Estimated by a model fitted to DFT

- Gd2BiO2(101)/Sr3GeO(100) interface: ML-estimated r2SCAN+rVV10 (remark: this method failed a lab check: work of separation) work of separation (WoS) 1.35 J m⁻²
- Pm-3m YbHg(110) on Fm-3m ScS(100): ML-estimated r2SCAN+rVV10 work of separation (WoS) 1.18 J m⁻²
- I4/m Ta4N5(001) on Fm-3m K2Te(111): ML-estimated r2SCAN+rVV10 (remark: this method failed a lab check: work of separation) work of separation (WoS) 0.62 J m⁻²
- CuSe2(101)/ZnAl2Te4(100) interface: ML-estimated r2SCAN+rVV10 (remark: this method failed a lab check: work of separation) work of separation (WoS) 0.23 J m⁻²
- LaBi(100)/PdS(001) interface: ML-estimated r2SCAN+rVV10 (remark: this method failed a lab check: work of separation) work of separation (WoS) 1.74 J m⁻²
- SrAg5(0001)/Pt2B(0001) interface: ML-estimated r2SCAN+rVV10 work of separation (WoS) 2.93 J m⁻²
- SnO2(101) covered by Na(110): ML-estimated r2SCAN+rVV10 (remark: this method failed a lab check: a work of adhesion's change between two substrates) interfacial cleavage energy 2.12 J m⁻²
- BaSnO3(110)/ZrGeTe4(010) interface: ML-estimated r2SCAN+rVV10 work of separation (WoS) 0.46 J m⁻²
- FeCo(110)/Mo5Si3(110) interface: ML-estimated r2SCAN+rVV10 work of separation (WoS) 4.47 J m⁻²
- P4/mmm FeNi(001) on Pm-3m YbHg(100): ML-estimated r2SCAN+rVV10 work of separation (WoS) 2.58 J m⁻²
- Pbcn V2C(110) on C2/m CoGe(100): ML-estimated r2SCAN+rVV10 work of separation (WoS) 5.28 J m⁻²
- monoclinic MoO2(010)/Sr3Ti2O7(001) interface: ML-estimated r2SCAN+rVV10 (remark: this method failed a lab check: work of separation) work of separation (WoS) 1 J m⁻²
- BaAg5(0001)/Pd4Se(100) interface: ML-estimated r2SCAN+rVV10 work of separation (WoS) 2.86 J m⁻²
- Na(100)/CaAg(001) interface: ML-estimated r2SCAN+rVV10 work of separation (WoS) 0.79 J m⁻²
- Pt3Ge(101)/trigonal GeO2(10-10) interface: ML-estimated r2SCAN+rVV10 (remark: this method failed a lab check: work of separation) work of separation (WoS) 2.28 J m⁻²
- PtTe2(0001)/Pt6Si5(001) interface: ML-estimated r2SCAN+rVV10 work of separation (WoS) 1.38 J m⁻²
- YCuS2(001)/SrZnF4(112) interface: ML-estimated r2SCAN+rVV10 work of separation (WoS) 0.63 J m⁻²
- MoSi2(001)/CdTe(111)B interface: ML-estimated r2SCAN+rVV10 (remark: this method failed a lab check: work of separation) work of separation (WoS) 0.77 J m⁻²
- Cr3Si(111)/TiSi(001) interface: ML-estimated r2SCAN+rVV10 work of separation (WoS) 4.48 J m⁻²
- GaS(0001)/SrMg2Sb2(0001) interface: ML-estimated r2SCAN+rVV10 work of separation (WoS) 0.3 J m⁻²
- SrPd2(110)/Sr2Ru3O10(10-1) interface: ML-estimated r2SCAN+rVV10 work of separation (WoS) 2.8 J m⁻²
- MoSe2(0001)/CaBr2(010) interface: ML-estimated r2SCAN+rVV10 work of separation (WoS) 0.17 J m⁻²
- Ti2AlC(0001)/Mo2C(101) interface: ML-estimated r2SCAN+rVV10 work of separation (WoS) 4.58 J m⁻²
- P63/mcm Ta5N6(0001) on P6222 TaGe2(0001): ML-estimated r2SCAN+rVV10 work of separation (WoS) 3.11 J m⁻²
- Pt(110)/NdPt2(100) interface: ML-estimated r2SCAN+rVV10 work of separation (WoS) 4.56 J m⁻²
- 1T'-MoTe2(001)/SrBiO3(10-1) interface: ML-estimated r2SCAN+rVV10 (remark: this method failed a lab check: work of separation) work of separation (WoS) 0.48 J m⁻²
- TmIn3(110)/WN(10-10) interface: ML-estimated r2SCAN+rVV10 work of separation (WoS) 1.84 J m⁻²
- hexagonal NbN(10-10)/AgInTe2(001) interface: ML-estimated r2SCAN+rVV10 (remark: this method failed a lab check: work of separation) work of separation (WoS) 0.53 J m⁻²
- V3Sb(110)/NbIr(110) interface: ML-estimated r2SCAN+rVV10 work of separation (WoS) 5.24 J m⁻²
- Al-terminated Nb2AlC(0001) covered by Ru(0001): ML-estimated r2SCAN+rVV10 (remark: this method has passed no lab check, and failed one on pairs that react) interfacial cleavage energy 4.79 J m⁻²
- MnIr(101)/Ta3AlC2(0001) interface: ML-estimated r2SCAN+rVV10 work of separation (WoS) 5.01 J m⁻²
- CrO2(101)/Cr3C(001) interface: ML-estimated r2SCAN+rVV10 work of separation (WoS) 4.29 J m⁻²